# A fitted model's guesses for materials that may not exist

[ML-r2SCAN+rVV10 with HSE06 band edges] trigonal Nd₂O₂Se(011̄1) covered by hexagonal Sm(0001) (remark: this method failed a lab check; 4f levels left out): electron barrier = 0.45 eV
[ML-r2SCAN, quasi-harmonic to first order] Ni₃CuGe₆ (No. 139): mean linear thermal expansion at 300 K by r2SCAN = 17.3 10⁻⁶/K
[ML-HSE06 with spin-orbit coupling where it matters, over all directions] Ba₅MgO₆ (No. 12): mean electron effective mass = 0.66 m_e
[ML-DFT-r2SCAN] ZnSe(001) contacted by Nb: interface energy = 0.27 J/m²
[ML-DFT-HSE06] Cs₄Ti₂Mo₂N₇ (No. 2): estimated band gap = 0.40 eV
[ML-HSE06 + spin-orbit coupling] junction between CdS₀.₅₆₂₅Se₀.₄₃₇₅ and In₀.₂₅Al₀.₆₈₇₅Ga₀.₀₆₂₅As₀.₈₇₅P₀.₁₂₅ on a (001) InP substrate (remark: this method failed a lab check): electron barrier from the first layer into the second = 0.90 eV
[ML-DFT-r2SCAN] Rh4BP (P4/mmm): plasma frequency = 6.64 eV
[ML-DD-r2SCANH with spin-orbit coupling] K₂PtO₂ (No. 71): estimated band gap = 4.21 eV
[ML-DFT-r2SCAN] amorphous Si₀.₆₁Mg₀.₂₉La₀.₀₆Ti₀.₀₄OxNy (N/(N+O) = 0.37) (remark: a learned potential made the glass): formation energy = -2.26 eV/atom
[ML-HSE06 + spin-orbit coupling] InAs0.0625P0.9375/AlAs on In0.375Al0.625As(001) (remark: this method failed a lab check): hole barrier from the first layer into the second = 0.07 eV
[ML-DFT-HSE06] a-Ge₀.₅₅Sc₀.₂₇La₀.₁₆Sr₀.₀₂O₁.₇₇ (remark: a learned potential made the glass): estimated gap with tail states = 4.97 eV
[ML-DFT-HSE06] ilmenite-type CaSnO₃, point defect Mg_Ca (remark: further charges may be stable): transition level above valence band (+1/0) = 0.73 eV
[ML-DFT-HSE06] Sb₂V₄O₉ (No. 15): estimated band gap = 1.34 eV
[ML-r2SCAN and r2SCAN+rVV10] MgHgF₄ (No. 15): static dielectric constant = 8.4
[ML-DFT-r2SCAN] Hf₂MnV₂Fe₄Sn₆ (No. 1): plasma frequency = 1.92 eV
[ML-r2SCAN+U] Ba6Rh5O15 (R32), neutral O vacancy, O-rich: formation energy = 2.45 eV
[ML-r2SCAN+rVV10] Fr9Na6Li5F20 (C2/m): estimated band gap = 6.10 eV
[an ML model of a dielectric-dependent hybrid + spin-orbit coupling] junction between PbZr₀.₇₅Sn₀.₂₅O₃ and SrHfO₃ on a (001) Ba₀.₅Ca₀.₅Hf₀.₇₅Ge₀.₂₅O₃ substrate (remark: this method failed a lab check): hole barrier from the first layer into the second = 1.11 eV
[ML-DFT-r2SCAN] Ni₃RhZn₄ (No. 47): shear modulus = 74 GPa
[an ML model of the study of a defect (r2SCAN, against HSE06's band edges)] BN (No. 216), point defect Pt_B (remark: further charges may be stable): defect's formation energy in mid-gap, under the growth that favours it = 8.58 eV
[ML-r2SCAN+rVV10] Mo(110) on N-ended Ta2N(11−21) (ε-Fe2N structure) (remark: this method failed a lab check): work of separation = 3.83 J/m²
[ML-DFT-r2SCAN] amorphous Al₂O₃/PtSr interface (remark: a learned potential made the glass; this method failed a lab check): effective work function = 3.34 eV
[an ML model of a learned potential] amorphous As₄₂Ga₄₆Sb₁₂: density = 5.00 g/cm³
[ML-r2SCAN+rVV10] Ba₂Cu₂HfSe₅(010) slab (No. 12): surface energy = 0.69 J/m2